Task: estimate the ML-r2SCAN+rVV10 result for SbAs3Se6 in Cmc2_1.
Answer: transverse contraction ratio 0.31